ML estimates for real and hypothetical materials.

ML-r²SCAN+rVV10 gives Ni(001) on MoC(10−11) (tungsten carbide structure) (remark: this method failed a lab check) a wetting angle of 60 deg.